At the ML-r2SCAN+rVV10 with HSE06 band edges level, zircon-type YVO4(110) with a Sn(100) overlayer shows an n-SBH of 0.30 eV.
At the ML-r2SCAN+rVV10 with HSE06 band edges level, Be(0001) on BaF2(110) (fluorite structure) shows an n-SBH of 4.06 eV.
At the ML-r2SCAN+rVV10 with HSE06 band edges level, β-YF3-type YF3(001) with a Fe(110) overlayer shows an n-SBH of 3.90 eV.
According to ML-r2SCAN+rVV10 with HSE06 band edges, Zr-terminated orthorhombic perovskite-type SrZrO3(101) with a Sn(100) overlayer has an n-SBH of 1.78 eV.
At the ML-r2SCAN+rVV10 with HSE06 band edges level, SiC(110) (zinc blende type) with a CuAu(101) overlayer shows an n-SBH of 0.70 eV.
According to ML-r2SCAN+rVV10 with HSE06 band edges, La-terminated X1 oxyorthosilicate-type La2SiO5(010) with a Ni(001) overlayer has an n-SBH of 2.45 eV.
At the ML-r2SCAN+rVV10 with HSE06 band edges level, TiO2-terminated cubic perovskite-type BaTiO3(001) with a Pt(111) overlayer shows an n-SBH of 0.54 eV.
At the ML-r2SCAN+rVV10 with HSE06 band edges level, delafossite-type CuAlO2(01−12) with a Ga(010) overlayer shows an n-SBH of 1.73 eV.
At the ML-r2SCAN+rVV10 with HSE06 band edges level, orthorhombic perovskite-type LaScO3(100) with a CuPd(110) overlayer shows an n-SBH of 2.86 eV.
According to ML-r2SCAN+rVV10 with HSE06 band edges, rock salt-type CaO(001) with a Ba(110) overlayer has an n-SBH of 1.36 eV.
According to ML-r2SCAN+rVV10 with HSE06 band edges, ZrO2(−111) (baddeleyite type) with a Cd(0001) overlayer has an n-SBH of 1.08 eV.
According to ML-r2SCAN+rVV10 with HSE06 band edges, Pt(001) on CuAlO2(01−12) (delafossite structure) has an n-SBH of 2.23 eV.